## Si14H16Br2PtS2 (P-1)
ML-r2SCAN+rVV10 shifted to the HSE06 gap results
real part of the complex refractive index at 589 nm: 2.46